Machine-learning estimates, not calculations

Task: estimate the estimated HSE06 result for the beryllium–hydrogen complex (Be_{Hf}–H_{i}) in monoclinic hafnium oxide (space group P2_1/c, No. 14) (remark: shallow levels aren't counted).
Answer: (1-/3-) CTL above the VBM 4.82 eV

Task: estimate the surrogate HSE06 result for the arsenic–molybdenum complex (As_{Ga}–Mo_{Ga}) in monoclinic gallium oxide (remark: shallow levels aren't counted).
Answer: (5+/4+) CTL above the VBM 0.7 eV